These calculated values have been blurred a little, so none is exact

| Formula | Space group | Case | Functional | Remark | Result |
|---|---|---|---|---|---|
| 4H-silicon carbide | P6_3mc, No. 186 | complex of a vanadium substitutional on Si and interstitial H | approximate HSE | - | E_b for Fermi level in the middle of the gap (isolated defects minus complex) 1.09 eV |
| polar orthorhombic HfO2 | - | complex of Ti on the Hf site and Y replacing a Hf atom | approximate HSE06 | the host may rearrange around Ti_Hf–Y_Hf(+1); the host may rearrange around Ti_Hf(+2); the host may rearrange around Y_Hf(+1) | binding energy (positive if they attract) (Fermi level at the host's own trapped hole's level) 0.41 eV |